Estimates, from a fitted model

# ML-estimated second-order elastic constant C11 [gigapascals]
Sb0.96As0.04, 91
Sr0.006Ca0.114Mn2.43Al1.98Fe0.47Si3O12 (space group Ia-3d, #230), 308
Ta2ZnHg3O9, 186
Fe0.45Mn0.55, 166
Nd2Ti2S7, 121
Mn2Au0.9Pt0.1, 137
NdTaS4, 108
Tl0.61P0.39, 61
Fe5Ga4Al (space group P4/mmm, #123), 197
NaMo, 83
Mo0.98Pt0.02, 454
Co1.1797Pt1.7695Al0.9088Be0.142, 293
Cr0.83Fe0.17 (space group Im-3m, #229), 309
BaNaF3, 101
CaP, 101
In(OH)3, 98